# Output of a DFT surrogate

formula	space group	method	bare plasma frequency ω_pl [eV]
Tb6Hf3MgGe6	Pc, no. 7	ML-r²SCAN	1.92
Rh2MnGa	Fm-3m	ML-r²SCAN	3.81
Mn4Cr3Fe6Sn2Mo9	Pm, no. 6	ML-r²SCAN	2.06
Y5ZrRu6	Immm, no. 71	ML-r²SCAN	5.92